Learned estimates of DFT results for known or invented materials (not first-principles results)

Calculations on a film of Re(0001) on corundum-structured In$_{2}$O$_{3}$(11$\bar{2}$0) with ML-r²SCAN+rVV10 with HSE06 band edges yield a φ$_{Bn}$ of -0.5 eV.

With ML-DD-RSH-CAM, we obtain for a vacant S site in ordered GeSe$_{0.75}$S$_{0.25}$ (No. 2) (remark: further charges may be stable) an acceptor level (0/-1) above E$_{v}$ of 0.9 eV.

Calculations on the (111) facet of LaK$_{3}$S$_{3}$ (No. 198) with ML-r²SCAN+rVV10 yield a surface energy of 0.5 J/m^2.

Calculations on Ba2SnBiPd4 (R3m) with ML-r²SCAN yield an estimated bandgap of 0.0 eV.

Calculations on a vacant Cl site in GeClF (No. 198) with ML-r²SCAN with HSE06 band edges (remark: further charges may be stable) yield an acceptor level (0/-1) above E$_{v}$ of 2.9 eV.

Calculations on a film of Pt$_{3}$Sn(111) on MgSiN$_{2}$(100) with ML-r²SCAN+rVV10 with HSE06 band edges yield a φ$_{Bn}$ of 3.7 eV.

Calculations on the LiOH(001) (P4/nmm)/AlAs(110) (F$\bar{4}$3m) interface with ML-r²SCAN+rVV10 (remark: this method failed a lab check) yield an interfacial work of separation of 0.1 J/m^2.

With ML-r²SCAN+rVV10, we obtain for amorphous Ga25Nb10Se65 (remark: a learned potential made the glass) a dens. of 4.7 g/cm^3.

With an ML model of a dielectric-dependent hybrid with spin–orbit coupling, we obtain for K0.5Na0.5SbO3/La0.5Y0.5ScO3 on Ba0.5Sr0.5HfO3(001) (remark: this method failed a lab check) a valence band offset (K$_{0.5}$Na$_{0.5}$SbO$_{3}$ relative to La$_{0.5}$Y$_{0.5}$ScO$_{3}$) of -0.2 eV.

Calculations on ZnHg$_{2}$TeSe$_{2}$ (No. 119) with ML-r²SCAN+rVV10 yield an E$_{form}$ of -0.4 eV/atom.

Calculations on the (01$\bar{1}$2) facet of HfCdAs$_{2}$ (No. 166) with ML-r²SCAN yield a DFT-r2SCAN adsorption energy of atomic fluorine of -1.3 eV.

With ML-r²SCAN+rVV10, we obtain for melt-quenched amorphous S$_{63}$Si$_{21}$Te$_{16}$ (remark: a learned potential made the glass) a ΔE$_{f}$ of -0.4 eV/atom.

With ML-r²SCAN, we obtain for ZnCu$_{2}$Sr (No. 59) an E$_{form}$ of -0.1 eV/atom.

With ML-r²SCAN+rVV10, we obtain for amorphous Ga50La50 oxide (remark: a learned potential made the glass) a modulus of elasticity of 85 GPa.

Calculations on a dilute Al solute in Ta (Im-3m) with ML-r²SCAN yield a ΔH$_{sol}$ (elemental solute reference) of -0.4 eV.

With ML-r²SCAN, we obtain for the (100) facet of Sn$_{2}$RbI$_{4}$Cl (No. 63) an E$_{vac}$ − E$_{VBM}$ of 5.8 eV.